Machine-learning estimates, not calculations

Within estimated r2SCAN+rVV10, Co$_{2}$Si (101) grown on Mg (0001) is found to have a work of separation of 2.82 J/m².

Within estimated r2SCAN+rVV10, MoP (10$\bar{1}$0) grown on Co$_{2}$AlSi$_{2}$ (11$\bar{2}$0) is found to have a work of separation of 2.55 J/m².

Within estimated r2SCAN+rVV10, Ti$_{3}$Ge (101) grown on Zn$_{2}$PN$_{3}$ (100) (remark: this method failed a lab check: work of separation) is found to have a work of separation of 3.04 J/m².

Within estimated r2SCAN+rVV10, I-43d Y2C3(110) on Pm-3m ScPd3(110) is found to have a work of separation of 3.36 J/m².

Within estimated r2SCAN+rVV10, TaSe$_{3}$ (001) grown on CuTe (001) is found to have a work of separation of 0.29 J/m².

Within estimated r2SCAN+rVV10, Fm-3m Rh(111) on R-3c AlF3(10-14) (remark: this method failed a lab check: work of separation) is found to have a work of separation of 0.52 J/m².

P42/mmc PtS(001) on R-3m SrZrN2(10-14) was studied in estimated r2SCAN+rVV10, where its work of separation equals 0.99 J/m².

Within estimated r2SCAN+rVV10, LiNbO$_{2}$ (0001) grown on CaSnF$_{6}$ (11$\bar{2}$0) is found to have a work of separation of 0.96 J/m².

Within estimated r2SCAN+rVV10, In$_{2}$S$_{3}$ (001) grown on Rb$_{3}$AuO (100) is found to have a work of separation of 0.79 J/m².

Rb$_{2}$HgO$_{2}$ (110) grown on HfSe$_{3}$ (001) was studied in estimated r2SCAN+rVV10, where its work of separation equals 0.26 J/m².

NiAs (10$\bar{1}$1) grown on Pd$_{2}$B (101) was studied in estimated r2SCAN+rVV10, where its work of separation equals 2.7 J/m².

Within estimated r2SCAN+rVV10, KLaO$_{2}$ (10$\bar{1}$4) grown on ZnF$_{2}$ (100) is found to have a work of separation of 0.66 J/m².

I4/mmm TiH2(101) on P63/mcm Zr5Al3C(0001) was studied in estimated r2SCAN+rVV10, where its work of separation equals 2.52 J/m².

Ca$_{2}$Pt$_{3}$O$_{8}$ (0001) grown on NiCl$_{2}$ (0001) was studied in estimated r2SCAN+rVV10, where its work of separation equals 0.53 J/m².

Nb$_{2}$Se (001) grown on Ti$_{9}$Se$_{2}$ (010) was studied in estimated r2SCAN+rVV10, where its work of separation equals 1.73 J/m².

Within estimated r2SCAN+rVV10, Sn (100) grown on RhSi (100) is found to have a work of separation of 1.54 J/m².

Within estimated r2SCAN+rVV10, Pt (111) grown on Cd (0001) is found to have a work of separation of 2.93 J/m².

LuPd (110) grown on CuAlSe$_{2}$ (110) was studied in estimated r2SCAN+rVV10 (remark: this method failed a lab check: work of separation), where its work of separation equals 1.59 J/m².

Fd-3m HfMo2(100) on I4/mmm TiGa3(001) was studied in estimated r2SCAN+rVV10, where its work of separation equals 4.21 J/m².

RbNdS$_{2}$ (10$\bar{1}$4) grown on CsAu (110) was studied in estimated r2SCAN+rVV10, where its work of separation equals 0.43 J/m².

cubic ZnS (110) grown on PtO$_{2}$ (100) was studied in estimated r2SCAN+rVV10, where its work of separation equals 1.24 J/m².

MoP (0001) grown on orthorhombic BaTiO$_{3}$ (100) was studied in estimated r2SCAN+rVV10 (remark: this method failed a lab check: work of separation), where its work of separation equals 3.2 J/m².

W$_{2}$B (101) grown on Nb$_{2}$AlC (0001) was studied in estimated r2SCAN+rVV10, where its work of separation equals 5.7 J/m².

Pnma NiSi(001) on Pm-3m YbHg(100) was studied in estimated r2SCAN+rVV10, where its work of separation equals 2.74 J/m².